compound	space group	functional	predicted band gap [eV]
Ca2PdAu3As4	P-4m2	ML-r2SCAN	0.00